Estimates from a network trained on simulations for known or invented materials (not simulated directly).

* HfO2 with a largely disordered Os3Al overlayer: ML-r2SCAN (remark: a learned potential made the glass; this method failed a lab check) effective work function (EWF) 4.28 eV
* amorphous In2O3-SnO2-Ga2O3-Ta2O5 (36.1 mol% SnO2, 16.4 mol% Ga2O3 and 8.2 mol% Ta2O5, balance In2O3): ML-r²SCAN with HSE06's shift (remark: a learned potential made the glass; this method failed a lab check) predicted Tauc gap 2.78 eV
* β-Al1.25Ga0.75O3–β-Al0.5In0.25Ga1.25O3 heterointerface on a (−201) β-Al0.25Ga1.75O3 substrate: an ML model of a dielectric-dependent hybrid+SOC (remark: this method failed a lab check) CBO (β-Al0.5In0.25Ga1.25O3 − β-Al1.25Ga0.75O3) -0.79 eV
* Cs3SeS2 (Iba2): ML-r²SCAN and r²SCAN+rVV10 static dielectric constant κ 5.90
* LaZn(110)/Cu2ZnSiS4(110): ML-r²SCAN+rVV10 (remark: this method failed a lab check) interfacial work of separation 1.49 J/m²
* LiInGeO4 (Pnma): ML-HSE06 high-frequency dielectric constant ε_∞ 3.24
* Fm-3m TiN(100) on P-4m2 InGaSb2(100) [zincblende (110)]: ML-r²SCAN+rVV10 with HSE06 band edges (remark: this method failed a lab check) electron barrier height 0.13 eV
* Ag2In2OS3 (C2), Ag vacancy, in the growth that favours it most: ML-r²SCAN+rVV10 with HSE06 band edges (remark: further charges may be stable) defect formation energy with E_F halfway between the VBM and CBM 0.89 eV